Surrogate-model predictions

We ran ML-estimated r2SCAN+rVV10 on Fm3̄m TiN (100) grown on R3̄m Bi (0001) and found that its work of separation is 0.62 J/m².
We ran ML-estimated r2SCAN+rVV10 on Fm-3m PbTe(110) on I-43d Th3Sb4(110) and found that its work of separation is 0.94 J/m².